## Li2Ta4O11 (lithium tantalum oxide) (space group C2/m), (010) facet
ML-r2SCAN+rVV10 results
E_surf: 1.11 J/m^2